Surrogate-model predictions

Q: What does surrogate HSE06 give for the Sb_Si-Na_i complex in beta-Si3N4?
A: The complex binding energy, Sb_Si(+1) + Na_i(+1) → Sb_Si–Na_i(+2) is -0.54 eV.

Task: estimate the ML-estimated HSE06 result for a single Li atom replacing Ga immediately neighbouring Lu occupying one Ga site in hexagonal GaN.
Answer: binding energy, neutral complex from neutral partners 0.29 eV

Task: estimate the ML-estimated HSE06 result for the Si_Ga-Te_O complex in monoclinic Ga2O3.
Answer: complex binding energy, Si_Ga(+1) + Te_O(+4) → Si_Ga–Te_O(+5) -1.34 eV

Task: estimate the surrogate HSE06 result for an extra Co atom between lattice sites immediately neighbouring Zr at a site normally held by Hf in monoclinic HfO2.
Answer: pair binding energy for a Fermi level at the conduction band's bottom 0.15 eV

Task: estimate the ML-HSE06 result for a complex of K occupying one Si site and Ti substituting for Si at nearest-neighbour separation in orthorhombic Si2N2O.
Answer: binding energy of the pair in charge state -2 0.66 eV

Q: What does ML-HSE06 give for the F_Se-Re_W complex in bulk 2H-WSe2?
A: The binding energy (positive if they attract) (Fermi level at the valence band's top) is -0.5 eV.

Q: What does ML-estimated HSE06 give for one Zn atom in place of a host Cd atom paired with one Cu atom in an interstitial position at nearest-neighbour distance in zinc-blende CdTe?
A: The binding energy (positive if they attract) (Zn_Cd(0) + Cu_i(+1) → Zn_Cd–Cu_i(+1)) is 0.12 eV.

Q: What does surrogate HSE06 give for the Mg_Zn-V_Zn complex in zinc-blende ZnSe?
A: The binding energy (positive if they attract) (Mg_Zn(0) + v_Zn(+1) → Mg_Zn–v_Zn(+1)) is 0.21 eV.

Task: estimate the ML-estimated HSE06 result for Ga on Mo's site next to interstitial H in bulk 2H-MoS2.
Answer: energy lowering upon pairing, Ga_Mo(-2) + H_i(+1) → Ga_Mo–H_i(-1) 1.37 eV

Task: estimate the surrogate HSE06 result for P substituting for C directly beside Bi substituting for C in diamond (C).
Answer: fixed-charge binding energy (q = +2) -2.95 eV

Task: estimate the surrogate HSE06 result for S on O's site next to interstitial Ni in bixbyite In2O3 [Ia-3].
Answer: binding energy for S_O(+2) + Ni_i(+2) → S_O–Ni_i(+4) -0.97 eV

Task: estimate the ML-estimated HSE06 result for the 1NN complex of Ag occupying one Mg site with a single Ba atom replacing Mg in MgO [Fm-3m].
Answer: pair binding energy for a Fermi level at the conduction band's bottom 0.19 eV

Task: estimate the estimated HSE06 result for Fe in place of one Ti atom paired with a missing Ti atom in tetragonal SrTiO3 [I4/mcm].
Answer: binding energy (positive if they attract) (Fermi level at the conduction band's bottom) -0.49 eV

Task: estimate the surrogate HSE06 result for substitutional Cr on the C sublattice next to Zn in place of one C atom in 4H-SiC [P63mc].
Answer: binding energy of the pair in charge state +2 1.18 eV

Q: What does ML-predicted HSE06 give for Be occupying one Al site as a nearest neighbour of Ta on the Al sublattice in wurtzite AlN?
A: The association energy for Be_Al(-1) + Ta_Al(+2) → Be_Al–Ta_Al(+1) is 1.23 eV.

Task: estimate the surrogate HSE06 result for the 1NN complex of W occupying one Hf site with the K_Zr substitutional defect in Hf0.5Zr0.5O2 in hafnia's polar orthorhombic form, with Hf and Zr in alternate (001) planes.
Answer: binding energy associated with K_Zr(-3) + W_Hf(+2) → K_Zr–W_Hf(-1) 1.49 eV